Values estimated by a neural network for possibly hypothetical materials (not simulated directly)

crystal	symmetry	case	functional	remark	result
Cu2PS3	No. 82	temperature: 300	ML-r²SCAN	-	directionally averaged lattice thermal conductivity κl at 300 K for a monoisotopic composition (Peierls–Boltzmann equation, r2SCAN) 2.74 W m⁻¹ K⁻¹
Cr3K3O28PbV8	No. 139	-	ML-r2SCAN+U and HSE06	-	static k value 10.9
amorphous Sb26Ge40Te34	-	-	ML-r²SCAN	a learned potential made the glass	static dielectric constant 35.9
Al6CuFe3	No. 123	aluminum diffusion via vacancies, path: the easiest	ML-r2SCAN on a learned potential's paths	-	activation barrier for hopping 0.59 eV
Cr(110)/CuAl2-type Mo2B(101) interface	-	-	ML-r2SCAN+rVV10	this method failed a lab check	ideal work of separation (W_sep) 4.58 J m-2
Au2CuGa3	No. 115	-	ML-r²SCAN	-	B0 104 GPa
CsInSe3Sn	No. 11	-	ML-HSE	-	estimated band-gap energy 1.56 eV
Cu(001)/monazite-type LaPO4(001) interface	-	-	ML-r2SCAN+rVV10	this method failed a lab check	ideal work of separation (W_sep) 0.76 J m-2
manganese selenide	No. 166	at 300 K	ML-r2SCAN+rVV10	-	isotopically pure κph 2.86 W m⁻¹ K⁻¹
junction between InAs0.8125Sb0.1875 and In0.375Al0.625As0.5625Sb0.4375, strained to Zn0.375Cd0.625Se (001)	-	-	ML-HSE06 + SOC	this method failed a lab check	valence band offset ΔEv (positive if lower in In0.375Al0.625As0.5625Sb0.4375) 0.19 eV
amorphous TiO2–GeO2–Al2O3 (50.6 mol% TiO2, 34.5 mol% GeO2, 14.9 mol% Al2O3)	-	-	ML-r2SCAN+rVV10	a learned potential made the glass	ρ 3.83 g/cm^3
Pb2TiO4	P4/nmm	(100) surface	ML-RPBE	-	adsorption energy of atomic hydrogen at the GGA-RPBE level 0.45 eV
junction between In0.375Ga0.625As0.75P0.25 and AlAs, strained to GaAs (110)	-	-	ML-HSE06 + SOC	this method failed a lab check	conduction band offset ΔEc (positive if lower in In0.375Ga0.625As0.75P0.25) 0.23 eV
amorphous HfO2–MgO (69 mol% HfO2, 31 mol% MgO)	-	-	ML-r2SCAN+rVV10	a learned potential made the glass	energy of formation from the elements -3.55 eV atom⁻¹
amorphous HfO2-TiO2-GeO2 (molar ratio 57:39:4)	-	-	ML-r2SCAN+rVV10	a learned potential made the glass	energy of formation from the elements -3.49 eV atom⁻¹
ordered In0.5Al0.5N	No. 26	Mg_Al defect	ML-HSE	further charges may be stable	(+/0) thermodynamic transition level above the valence band edge 0.01 eV
In(101)–monolayer PtTe2 interface	-	-	ML-r2SCAN+rVV10	-	energy per unit area to separate the interface into unrelaxed slabs 0.57 J m-2
Cl6Cu2NiRb2	No. 2	-	ML-r2SCAN+U+rVV10	-	effective mass of electrons 9.8 m_e
Cs3Cu5Se5	No. 20	(110) surface plane	ML-r2SCAN+rVV10	-	electron work function 3.57 eV
amorphous Cr18Si42N30H10 (at.%, density 2.764 g/cm³)	-	-	ML-r²SCAN	a learned potential made the glass	static dielectric constant 12.8
Sb(01-12)–monolayer GaTe interface	-	-	ML-r2SCAN+rVV10 with HSE06 band edges	this method failed a lab check	n-SBH 0.65 eV
La4N2Si	No. 63	-	ML-r²SCAN	-	estimated band-gap energy 0.00 eV
In0.0625Al0.9375As/In0.125Ga0.875As0.625P0.375 on GaAs(110)	-	-	ML-HSE06 + SOC	this method failed a lab check	conduction band offset ΔEc (positive if lower in In0.0625Al0.9375As) -0.06 eV
Al9Co2Mg	No. 191	-	ML-r2SCAN, quasi-harmonic to first order	-	r2SCAN-calculated average linear thermal expansivity at T = 300 K 11.1 ppm/°C
Ca2PdPtZn4	No. 63	-	ML-r²SCAN	-	estimated band-gap energy 0.00 eV
copper cadmium germanium sulfide	No. 31	(110) surface plane	ML-r2SCAN+rVV10	-	ionisation energy 5.06 eV
Ba3Bi2In2	No. 65	(010) surface plane	ML-r²SCAN	-	E_surf 0.36 J m-2
Sr(001)/β-YF3-type YF3(010) interface	-	-	ML-r2SCAN+rVV10	this method failed a lab check	ideal work of separation (W_sep) 0.45 J m-2
Tl2MnF5·H2O	No. 63	(100) surface plane	ML-r2SCAN+U+rVV10	-	E_surf 0.30 J m-2
monolayer GeSe on CoSi2(111)	-	-	ML-r2SCAN+rVV10 with HSE06 band edges	this method failed a lab check	n-SBH 1.16 eV
PdSn3 on a Si(100) substrate, with segregated Sc	-	-	ML-r²SCAN	-	interfacial energy 0.45 J m-2
GaAs0.625Sb0.375/In0.5Al0.5P on GaAs(001)	-	-	ML-HSE06 + SOC	this method failed a lab check	valence band offset ΔEv (positive if lower in In0.5Al0.5P) 1.32 eV